Output of a DFT surrogate for known or invented materials (not calculations):

ML-HSE06 with spin–orbit coupling predicts that the Al₀.₁₈₇₅Ga₀.₈₁₂₅P₀.₈₇₅Sb₀.₁₂₅/InAsP (62.5% P) interface, (001) orientation, at the in-plane lattice constant of GaAs (remark: this method failed a lab check) has a conduction band offset ΔE_c (positive if lower in Al₀.₁₈₇₅Ga₀.₈₁₂₅P₀.₈₇₅Sb₀.₁₂₅) of -0.42 eV.